Estimates, from a fitted model

Table. ML-estimated phononic thermal conductivity [W/(m K)].
Ca<sub>0.294</sub>Ba<sub>0.686</sub>Fe<sub>4</sub>Sb<sub>12.08</sub>, 1.69
EuMn<sub>2</sub>Bi<sub>2</sub>, 2.85
La<sub>2</sub>TeI, 3.34
Ga<sub>2</sub>PdSe<sub>4</sub>, 4.26
Sr(CuP)<sub>2</sub>, 3.12
CaP<sub>2</sub>Pb<sub>2</sub>, 2.35
Ag<sub>2</sub>InAlO<sub>4</sub>, 16.6
Tl<sub>0.6</sub>In<sub>0.8</sub>Sn<sub>0.4</sub>Se<sub>2</sub>, 0.56